Properties predicted by machine learning for possibly hypothetical materials

NaCuSnS3 [C2, #5], sulfur antisite on the sodium site, at the allowed chemical potentials that minimize its formation energy by ML-r²SCAN+rVV10 with HSE06 band edges (remark: further charges may be stable) -> defect formation enthalpy with the Fermi energy at midgap 1.54 eV